Estimated by a model fitted to DFT

{"compound": "h-boron nitride", "system": "P–Si defect pair (PN–SiB)", "method": "ML-HSE06", "binding energy (energy released on pairing) for p-type limit, EF = Ev [eV]": -0.33}
{"compound": "rhombohedral perovskite lanthanum aluminate", "system": "Mg–Si defect pair (MgAl–SiLa)", "method": "ML-predicted HSE06", "remark": "shallow levels aren't counted", "(+2/+1) thermodynamic transition level above the valence band edge [eV]": 0.2}
{"compound": "ZnS", "space_group": "F-43m", "system": "N migration by the vacancy mechanism, zinc-blende, on S's site, paired with a vacancy of S, charge +3", "method": "ML-estimated HSE06", "migration barrier [eV]": 1.82}
{"compound": "tungsten diselenide (WSe2)", "space_group": "P63/mmc", "system": "Sb hopping between interstitial positions, bulk 2H, charge state -1", "method": "ML-predicted r2SCAN", "migration barrier [eV]": 1.16}
{"compound": "α-alumina", "space_group": "R-3c", "system": "Be–Sc defect pair (BeAl–ScAl)", "method": "surrogate HSE06", "binding energy (energy released on pairing) for neutral pair from neutral constituents [eV]": 0.32}
{"compound": "aluminum nitride (AlN)", "system": "C–Fe defect pair (CN–FeAl)", "method": "ML-predicted HSE06", "binding energy (energy released on pairing) for (C(N)–Fe(Al))^•••• from C(N)^•••• + Fe(Al)^× [eV]": 1.75}
{"compound": "hafnium silicate (HfSiO4)", "space_group": "I41/amd", "system": "Sb hopping between interstitial positions, zircon-type, charge state 0", "method": "ML-predicted r2SCAN", "migration barrier [eV]": 0.45}
{"compound": "cubic Y2O3", "space_group": "Ia-3", "system": "Mo on Y's site next to interstitial N", "method": "ML-estimated HSE06", "binding energy (energy released on pairing) for (Mo(Y)–N(i))^•••• from Mo(Y)^••• + N(i)^• [eV]": -0.3}